Surrogate-model predictions

Calculations on rhombohedral LaCuO3 (01-12)/tetragonal NbAs (001) with estimated r2SCAN+rVV10 yield a work per unit area to separate the interface into two free surfaces of 6.7 J/m^2.
Calculations on hcp Os (0001)/tetragonal SrGa4 (101) with estimated r2SCAN+rVV10 yield a work per unit area to separate the interface into two free surfaces of 3.4 J/m^2.
With estimated r2SCAN+rVV10, we obtain for P63/mmc MnAs(10-11) on P4/mbm Nb3B2(111) a work per unit area to separate the interface into two free surfaces of 3.3 J/m^2.
With estimated r2SCAN+rVV10, we obtain for orthorhombic Ni2Ge (100)/CsCl-type NdZn (100) a work per unit area to separate the interface into two free surfaces of 3.3 J/m^2.
With estimated r2SCAN+rVV10, we obtain for hexagonal Mo2GaC (10-10)/half-Heusler HoNiSb (110) (remark: this method failed a lab check: work of separation) a work per unit area to separate the interface into two free surfaces of 1.9 J/m^2.
Calculations on cubic CoGa (111)/β-Zr2N2S (0001) with estimated r2SCAN+rVV10 (remark: this method failed a lab check: work of separation) yield a work per unit area to separate the interface into two free surfaces of 2.4 J/m^2.
With estimated r2SCAN+rVV10, we obtain for bcc K (110)/tetragonal Ba2HfS4 (110) (remark: this method failed a lab check: work of separation) a work per unit area to separate the interface into two free surfaces of 0.6 J/m^2.
With estimated r2SCAN+rVV10, we obtain for B-terminated MgB2 (0001) with a Ni (111) overlayer (remark: this method has passed no lab check, and failed one on pairs that react) a reversible work per unit area to separate the interface into two free surfaces of 5.1 J/m^2.
Calculations on Pnma Pt2Ge3(201) on Fm-3m Pb(100) with estimated r2SCAN+rVV10 yield a work per unit area to separate the interface into two free surfaces of 1.4 J/m^2.
Calculations on P4/mmm TiAl(001) on Fm-3m Rh2P(100) with estimated r2SCAN+rVV10 yield a work per unit area to separate the interface into two free surfaces of 6.8 J/m^2.
Calculations on cubic RuAl (100)/fcc Rh (100) with estimated r2SCAN+rVV10 yield a work per unit area to separate the interface into two free surfaces of 4.9 J/m^2.
Calculations on orthorhombic ScGe (001)/cubic HoTl (110) with estimated r2SCAN+rVV10 yield a work per unit area to separate the interface into two free surfaces of 1.9 J/m^2.
With estimated r2SCAN+rVV10, we obtain for tetragonal TiAl3 (101)/cubic HfRu (110) a work per unit area to separate the interface into two free surfaces of 3.8 J/m^2.
With estimated r2SCAN+rVV10, we obtain for hexagonal MoSe2 (0001)/tetragonal ThOSe (001) a work per unit area to separate the interface into two free surfaces of 0.3 J/m^2.
With estimated r2SCAN+rVV10, we obtain for tetragonal Hf5Te4 (110)/hexagonal MgTe (10-10) (remark: this method failed a lab check: work of separation) a work per unit area to separate the interface into two free surfaces of 0.8 J/m^2.
Calculations on orthorhombic Ge2ON2 (110)/monoclinic As2Te3 (001) with estimated r2SCAN+rVV10 yield a work per unit area to separate the interface into two free surfaces of 0.6 J/m^2.
Calculations on fluorite-type PtIn2 (111)/L21 Co2FeAl (110) with estimated r2SCAN+rVV10 yield a work per unit area to separate the interface into two free surfaces of 2.2 J/m^2.
With estimated r2SCAN+rVV10, we obtain for tetragonal NbP (001)/hexagonal TiSe (10-10) a work per unit area to separate the interface into two free surfaces of 3 J/m^2.
With estimated r2SCAN+rVV10, we obtain for hexagonal BaAg5 (10-10)/tetragonal CuAu (101) a work per unit area to separate the interface into two free surfaces of 2 J/m^2.
With estimated r2SCAN+rVV10, we obtain for P6/mmm TaB2(0001) on R-3m Y2C(10-14) a work per unit area to separate the interface into two free surfaces of 3.1 J/m^2.
Calculations on F-43m BeSe(111)A on Fm-3m Cs2SnCl6(111) with estimated r2SCAN+rVV10 yield a work per unit area to separate the interface into two free surfaces of 0.4 J/m^2.
With estimated r2SCAN+rVV10, we obtain for W-terminated W2B (001) with an Al (111) overlayer (remark: this method has passed no lab check, and failed one on pairs that react) a reversible work per unit area to separate the interface into two free surfaces of 4.4 J/m^2.
Calculations on orthorhombic GaO2H (100)/trigonal Te (10-10) with estimated r2SCAN+rVV10 yield a work per unit area to separate the interface into two free surfaces of 0.3 J/m^2.
With estimated r2SCAN+rVV10, we obtain for rhombohedral RbErO2 (10-14)/monoclinic HfSe3 (10-1) a work per unit area to separate the interface into two free surfaces of 0.6 J/m^2.